1. FeRbH4P4O14 (No. 2): ML-r²SCAN+U+rVV10 and HSE06 static εr 5.93
2. Cr3Cs2Te4 (No. 42): ML-HSEsol static εr 9.0
3. InMgAgS3 (No. 8): ML-r²SCAN and r²SCAN+rVV10 static εr 8.1
4. Ba3PO2N2H (No. 14): ML-r²SCAN and HSE06 static εr 17.8
5. Ac8Pd9Se12 (I-42d): ML-r²SCAN and r²SCAN+rVV10 static εr 21.6
6. gadolinium pyrogermanate (No. 14): ML-PBEsol static εr 12.6
7. PdBr2 (P21/c): ML-r²SCAN and r²SCAN+rVV10 static εr 6.9
8. Y2Po2O7 (No. 227): ML-r²SCAN static εr 50.7
9. CrPbLiF6 (No. 1): ML-r²SCAN+U and HSE06 static εr 12.2
10. BaTaNbO6 (P63): ML-r²SCAN static εr 16.5
11. AuK2RbO2 (No. 58): ML-r²SCAN static εr 8.2
12. Al2Cu3CaSb2O12 (No. 201): ML-r²SCAN and HSE06 static εr 13.5